Surrogate-model predictions

zircon-type hafnium(IV) silicate, C interstitial next to Mg replacing Si (C<sub>i</sub>–Mg<sub>Si</sub>) by ML-HSE06 (remark: shallow levels aren't counted) => (+3/+2) defect level above the top of the valence band 0.63 eV
Cu2O (Pn-3m), C migration by the interstitial mechanism, cuprite, charge +2 by ML-estimated r²SCAN => migration barrier 1.06 eV
monoclinic zirconium(IV) oxide, W replacing Zr next to Ca replacing Zr (W<sub>Zr</sub>–Ca<sub>Zr</sub>) by surrogate HSE06 => E<sub>b</sub> for Fermi level at the conduction band minimum (positive = bound) -0.25 eV
alpha-beryllium monoxide, Sc replacing Be next to Na replacing Be (Sc<sub>Be</sub>–Na<sub>Be</sub>) by ML-estimated HSE06 => E<sub>b</sub> for (Na<sub>Be</sub>–Sc<sub>Be</sub>)[+2] from Na<sub>Be</sub>[+1] + Sc<sub>Be</sub>[+1] (positive = bound) 0 eV